ZnMo4(PO4)6 (space group P-1) / ML-r²SCAN+U / predicted band-gap energy: 1.5 eV